ML-r²SCAN predicts that Si in Ni at 600 K has a grain boundary segregation free energy of -0.40 eV.